Estimated by a model fitted to DFT

{"compound": "4H-SiC", "space_group": "P63mc", "system": "P on Si's site next to Te on Si's site", "method": "ML-estimated HSE06", "pair binding energy at total charge -1 [eV]": 0.42}
{"compound": "alpha-Al2O3", "space_group": "R-3c", "system": "Cu on Al's site next to a vacancy of O", "method": "ML-predicted HSE06", "binding energy of the neutral pair [eV]": 5.41}
{"compound": "m-HfO2", "system": "Li on the Hf site next to an O_i interstitial", "method": "estimated HSE06", "pair binding energy at total charge -1 [eV]": 1.55}
{"compound": "β-Si3N4", "space_group": "P63/m", "system": "Be substituting for Si paired with Zn on the Si site", "method": "ML-predicted HSE06", "association energy for Be_Si(-1) + Zn_Si(0) → Be_Si–Zn_Si(-1) [eV]": 0.74}
{"compound": "alpha-quartz SiO2", "system": "complex of an extra, interstitial N atom and an extra, interstitial N atom", "method": "surrogate HSE06", "defect-pair binding energy for N_i(0) + N_i(+1) → N_i–N_i(+1) [eV]": 2.74}
{"compound": "wurtzite AlN", "system": "As substituting for N as a nearest neighbour of Cl occupying one N site", "method": "ML-HSE06", "E_B (neutral) [eV]": 0.3}